Estimates for ideal, clean interfaces

Calculations on PtTe<sub>2</sub>(0001) on top of WC(10-10) with ML-estimated r2SCAN+rVV10 yield an interfacial work of separation of 1.03 J/m^2.
With ML-estimated r2SCAN+rVV10, we obtain for Pm-3m LuMg(111) on Pm-3m TiIr3(100) an interfacial work of separation of 4.6 J/m^2.
Calculations on PrPt<sub>2</sub>(110) on top of TaB(001) with ML-estimated r2SCAN+rVV10 yield an interfacial work of separation of 3.81 J/m^2.
With ML-estimated r2SCAN+rVV10, we obtain for Pc Ag2ZnSiO4(010) on Pmc21 InGaN2(010) [wurtzite (10-10)] an interfacial work of separation of 2.41 J/m^2.
With ML-estimated r2SCAN+rVV10, we obtain for WSi<sub>2</sub>(001) on top of CdTe(110) (remark: this method failed a lab check: work of separation) an interfacial work of separation of 0.87 J/m^2.
Calculations on P63/mmc Nb2GaC(0001) on P63/mmc Cd(0001) with ML-estimated r2SCAN+rVV10 yield an interfacial work of separation of 2.84 J/m^2.
Calculations on YSe(100) on top of LaPt<sub>2</sub>(100) with ML-estimated r2SCAN+rVV10 yield an interfacial work of separation of 2.01 J/m^2.
With ML-estimated r2SCAN+rVV10, we obtain for K<sub>3</sub>AuO(100) on top of Ba<sub>2</sub>ZrS<sub>4</sub>(001) an interfacial work of separation of 0.46 J/m^2.
Calculations on WC(10-10) on top of AuSn(10-11) with ML-estimated r2SCAN+rVV10 yield an interfacial work of separation of 2.18 J/m^2.
With ML-estimated r2SCAN+rVV10, we obtain for Ta(110)/orthorhombic perovskite-type LaGaO<sub>3</sub>(120) (remark: this method failed a lab check: a work of adhesion's change between two substrates) an interfacial work of separation of 2.61 J/m^2.
With ML-estimated r2SCAN+rVV10, we obtain for Y(0001) on Si-ended Ti3SiC2(0001) (312 MAX structure) (remark: this method has passed no lab check, and failed one on pairs that react) an interfacial work of separation of 3.82 J/m^2.
With ML-estimated r2SCAN+rVV10, we obtain for Mo<sub>2</sub>C(010) on top of Ni<sub>3</sub>C(10-14) an interfacial work of separation of 4.92 J/m^2.